Machine-learning estimates for known or invented materials

When the As vacancy (V$_\text{As}$) in Ga$_3$AsSe$_3$ (space group Cm) is calculated with ML-r2SCAN+rVV10 with HSE06 band edges (remark: further charges may be stable), the transition level above valence band (0/-1) is 0.57 eV. When Y$_2$Ba$_3$H$_2$O$_5$ (space group Imm2) is calculated with ML-DFT-r2SCAN, the formation energy is -2.71 eV per atom. When amorphous hafnium gallium silicon oxide (Ga/(Hf+Ga+Si) = 0.3, Si/(Hf+Ga+Si) = 0.05) is calculated with ML-r2SCAN with HSE06's shift (remark: a learned potential made the glass; this method failed a lab check), the estimated Tauc gap is 5.27 eV. We ran ML-DFT-HSE06 on RuAlSr$_2$O$_6$ (space group R3) and found that its estimated band gap is 2.32 eV. When BaMn2Pb4O11 (space group Cc) is calculated with ML-DFT-HSE06, the estimated band gap is 1.42 eV. We ran ML-RPBE on the (100) face of AlBiO$_3$ (space group Pbam) and found that its adsorption energy of H by RPBE is 0.18 eV. We ran ML-DFT-r2SCAN on HgNi$_9$Zr$_3$Ca$_3$ (space group Pm$\bar{3}$m) and found that its mean linear thermal expansion at 300 K is 13.3 ppm/K. We ran ML-r2SCAN+rVV10 on CaCd2S3 (space group Imm2) (at 300 K) and found that its isotopically pure lattice thermal conductivity is 4.1 W/(m K). We ran ML-r2SCAN+rVV10 with HSE06 band edges on a film of cubic CdS (110) on Cu$_2$S (101) and found that its valence offset (film less substrate) is -0.97 eV. When the (010) face of WGa$_{25}$Y$_9$ (space group Cmmm) is calculated with ML-DFT-r2SCAN, the work function is 3.84 eV. We ran ML-DFT-r2SCAN on Rh$_5$Ag$_2$Ca$_{10}$O$_6$ (space group P2/m) and found that its bulk modulus is 91 GPa. We ran ML-r2SCAN and r2SCAN+rVV10 on TiP2S6 (space group R3) and found that its static dielectric constant is 12.2.